Neural-network predictions for possibly hypothetical materials

We ran ML-HSE06 with spin–orbit coupling on the interface of Zn0.5Cd0.5S0.375Se0.625 with Zn0.3125Mg0.6875Te, pseudomorphic on InP(110) (remark: this method failed a lab check) and found that its ΔEv (first layer relative to the second layer) is -0.84 eV.
We ran ML-HSE06 with spin–orbit coupling on the interface of GaAs0.1875Sb0.8125 with AlAs0.625P0.375, pseudomorphic on InP(001) (remark: this method failed a lab check) and found that its ΔEv (first layer relative to the second layer) is 1.20 eV.
We ran ML-HSE06 with spin–orbit coupling on the interface of In0.6875Ga0.3125As0.75P0.25 with In0.125Ga0.875As, pseudomorphic on InP(110) (remark: this method failed a lab check) and found that its ΔEv (first layer relative to the second layer) is -0.17 eV.
We ran ML-HSE06 with spin–orbit coupling on Ge/InAs0.25P0.75 on InP(001) (remark: this method failed a lab check) and found that its ΔEv (first layer relative to the second layer) is 0.88 eV.
We ran ML-HSE06 with spin–orbit coupling on the interface of In0.1875Ga0.8125As with AlP0.8125Sb0.1875, pseudomorphic on Si0.75Ge0.25(110) (remark: this method failed a lab check) and found that its ΔEv (first layer relative to the second layer) is 0.65 eV.
We ran ML-HSE06 with spin–orbit coupling on the interface of Si0.71875Ge0.28125 with Ge0.96875Sn0.03125, pseudomorphic on GaAs(110) (remark: this method failed a lab check) and found that its ΔEv (first layer relative to the second layer) is -0.52 eV.
When the interface of In0.5Al0.25Ga0.25As with Al0.125Ga0.875As0.8125P0.1875, pseudomorphic on GaAs(001) is calculated with ML-HSE06 with spin–orbit coupling (remark: this method failed a lab check), the ΔEv (first layer relative to the second layer) is 0.16 eV.
We ran ML-HSE06 with spin–orbit coupling on the interface of Al0.5Ga0.5As0.625P0.375 with In0.375Ga0.625As, pseudomorphic on GaAs(110) (remark: this method failed a lab check) and found that its ΔEv (first layer relative to the second layer) is -0.60 eV.